# Estimates from a network trained on simulations for possibly hypothetical materials (not calculations)

aluminium thiophosphate (AlPS₄) (#142), T = 300 K
functional: ML-DFT-r2SCAN
monoisotopic lattice thermal conductivity: 2.4 W/mK

sodium aluminum dioxide (NaAlO₂) (#92)
functional: ML-DFT-r2SCAN
average LTC at 300 K excluding isotope scattering, from r2SCAN Boltzmann transport calculations: 5 W/mK